ML estimates for materials that may not exist (not simulated directly).

Crystal; Space group; Case; Method; Result
orthorhombic V2MnAl3(031) surface; #44; -; ML-r²SCAN; specific surface energy 1.90 J/m2
monoclinic Mg6Se5Po; #12; at 300 K; ML-r²SCAN; κ_lat without phonon-isotope scattering 2.96 W/(m K)